A fitted model's guesses for real and hypothetical materials.

CaAg2WS4 (Imma) was studied in ML-r2SCAN, where its incompressibility equals 61 GPa.
Within ML-r2SCAN, rhombohedral V2Pd2C (R-3m) is found to have an incompressibility of 204 GPa.
Within ML-r2SCAN, cubic GaCr5O8 (F-43m) is found to have an incompressibility of 206 GPa.
tetragonal Ba2CaMg (P4mm) was studied in ML-r2SCAN, where its incompressibility equals 12.9 GPa.